compound  space group  case  method  remark  result
Fm-3m K2PtCl6(110) on I-42d CuGaS2(110)  -  -  ML-r²SCAN+rVV10 with HSE06 band edges  -  valence-band offset (K2PtCl6 minus CuGaS2) -1.87 eV
TiNi4Pt  F-43m  -  ML-r²SCAN  -  predicted E_gap 0.00 eV
Ba2Ta2V6Se7  R3, no. 146  -  ML-r²SCAN  -  formation energy -1.03 eV atom⁻¹
Gd3Au5S12  P-1, no. 2  -  ML-HSE06, on the structure from r²SCAN  -  HSE06 electronic dielectric constant 8.3
Na3GaMo2O6  C2/m, no. 12  -  ML-r²SCAN+U  -  electron band mass 0.43 m₀
Al(110) on an AlInN2(100) [wurtzite (11-20)] substrate  -  -  ML-r²SCAN+rVV10 with HSE06 band edges  this method failed a lab check  n-SBH 0.42 eV
Au(001) on a rock salt-type ZrC(110) substrate  -  -  ML-r²SCAN+rVV10  this method failed a lab check  work of separation (WoS) 3.02 J m⁻²
NiSc2S4  Imma, no. 74  -  ML-r²SCAN  -  effective mass of a hole (m*_h) 0.81 m₀
largely disordered SrHf–amorphous HfO2 interface  -  -  ML-r²SCAN  a learned potential made the glass; this method failed a lab check  effective metal work function 3.30 eV
ZrSc4Si2  Pnma  -  ML-r²SCAN  -  formation energy -0.58 eV atom⁻¹
ZnAlPSe  P3m1, no. 156  missing Al atom (V_Al)  ML-r²SCAN with HSE06 band edges  further charges may be stable  (-/0) level relative to the valence band maximum 0.94 eV
non-crystalline Si0.72Al0.24Ti0.04OxNy (N/(N+O) = 0.34)  -  -  an ML model of a learned potential  -  ρ 2.69 g cm⁻³
LaRh2Pt  R-3m  -  ML-r²SCAN, quasi-harmonic to first order  -  r2SCAN-calculated average linear thermal expansivity at T = 300 K 9.0 10⁻⁶/K
CsYBe2F8  R32, no. 155  -  ML-r²SCAN  -  formation energy -3.77 eV atom⁻¹
Ba4HfSnO8  Cmm2  -  ML-r²SCAN  -  shear modulus 54 GPa
BaGa4O7  C2/c, no. 15  -  ML-r²SCAN  -  shear modulus 35.8 GPa
arsenic trioxide (As2O3)  P2_1/c, no. 14  (010) slab  ML-r²SCAN+rVV10  -  ionization energy 6.24 eV
non-crystalline Li2O  -  -  ML-r²SCAN  a learned potential made the glass  static relative permittivity 8.3
Li2Ba3S4  C2/m, no. 12  -  ML-r²SCAN+rVV10  -  bulk modulus B 43.5 GPa
OsRe–amorphous HfO2 interface, interfacial oxygen 7 nm⁻²  -  -  ML-r²SCAN  a learned potential made the glass  unrelaxed W_sep 2.16 J m⁻²
SrHgGeSe4  Ama2  -  ML-r²SCAN+rVV10  without LO-TO splitting  maximum zone-center phonon frequency (no LO-TO splitting) 297 cm^-1
W in contact with AlGaN2(0001)  -  -  ML-r²SCAN with HSE06 band edges  this method failed a lab check  n-SBH 1.56 eV
InAlN (In fraction 0.125)/InAlN (In fraction 0.1875) heterojunction grown on GaN(0001)  -  -  ML-HSE06 + spin-orbit coupling  this method failed a lab check  conduction-band offset (In0.1875Al0.8125N minus In0.125Al0.875N) -0.33 eV
La(111) on a SnO2-terminated cubic perovskite-type BaSnO3(001) substrate  -  -  ML-r²SCAN+rVV10  this method failed a lab check  work of separation (WoS) 3.27 J m⁻²